Within ML-DFT-r2SCAN, Au4AgSc (space group C2/m, #12) is found to have a free-carrier plasma frequency of 5.11 eV.